Estimated by a model fitted to DFT

[ML-r2SCAN+rVV10] P-6m2 WC(10-11)/Pm-3m YPt3(111) interface: work of separation per unit area = 3.79 J/m²